ML-r2SCAN+rVV10 and r2SCAN gives Ba4Cu2SnSe4S3 (P1) a maximum thickness-shear electromechanical coupling coefficient k² of 1.4 %.
ML-DFT-r2SCAN gives Co4NiIr5 (P2/c) an elastic modulus c12 of 169 GPa.